Within ML-DFT-r2SCAN, Au15Co3AlCa24Sr5 in P1 is found to have a spin polarisation P(EF) of -1 %.
Ho2RhC6 in Pbam was studied in ML-DFT-r2SCAN, where its reflectivity at 633 nm equals 41.6 %.